Surrogate-model predictions for real and hypothetical materials:

monoclinic Sc8Zn2In in No. 12 | ML-r2SCAN | ħω_p 1.50 eV
Ti2Zn4CuIr9Rh2 in P-3m1 | ML-r2SCAN | ħω_p 4.80 eV
monoclinic La8CoAl2 in No. 12 | ML-r2SCAN | ħω_p 2.25 eV
hexagonal Hf4Te2AsS in No. 187 | ML-r2SCAN | ħω_p 3.30 eV
monoclinic Mg4Ti2Ta3N9 in No. 12 | ML-r2SCAN | r2SCAN plasma frequency 4.31 eV
cubic Nb4SiSe8 in No. 216 | ML-r2SCAN | ħω_p 1.43 eV
monoclinic V4Cu3SbP3S3 in No. 12 | ML-r2SCAN | ħω_p 1.92 eV
orthorhombic Dy3Sc3CuNi2PtRh2 in No. 26 | ML-r2SCAN | ħω_p 2.91 eV
tetragonal Fe2RhAl3 in No. 123 | ML-r2SCAN | ħω_p 3.00 eV
monoclinic Ti8PtC4 in No. 12 | ML-r2SCAN | ħω_p 2.47 eV
tetragonal SrAg4In2 in No. 136 | ML-r2SCAN | ħω_p 4.83 eV
tetragonal Ge3Zn2 in No. 127 | ML-r2SCAN | ħω_p 5.46 eV